Machine-learning estimates, not calculations

Task: estimate the ML-predicted r2SCAN+rVV10 result for iron monoboride (110) with an iridium oxide (110) overlayer.
Answer: work of separation 3.26 J m-2

Task: estimate the ML-predicted r2SCAN+rVV10 result for bismuth niobate (010) with a palladium(111) overlayer (remark: this method failed a lab check: work of separation).
Answer: work of separation 0.96 J m-2

Task: estimate the ML-predicted r2SCAN+rVV10 result for Fd-3m HfMo2(110) on Pm-3m NdCd(110).
Answer: work of separation 3.18 J m-2

Task: estimate the ML-predicted r2SCAN+rVV10 result for magnesium metavanadate (001) with a HgCdO2(100) overlayer.
Answer: work of separation 0.69 J m-2